Predictions of a model fitted to DFT for known or invented materials (not simulated directly).

With ML-PBEsol, we obtain for the (0001) Pd₃CuY₃NaSi₄ surface (space group P6₃/mmc, no. 194) a γ_surf of 0.93 J m⁻².
Calculations on LaAl₀.₅Lu₀.₅O₃/K₀.₅Na₀.₅Nb₀.₅Sb₀.₅O₃ on a (001) SrTiO₃ substrate with an ML model of a dielectric-dependent hybrid + spin-orbit coupling (remark: this method failed a lab check) yield a valence band offset (LaAl₀.₅Lu₀.₅O₃ relative to K₀.₅Na₀.₅Nb₀.₅Sb₀.₅O₃) of 0.67 eV.